ML estimates for real and hypothetical materials (not simulated directly):

niobium hafnium tantalum boron oxide glass (Nb0.51Hf0.23Ta0.22B0.04O2.345) by ML-r2SCAN (remark: a learned potential made the glass) -> static dielectric constant 19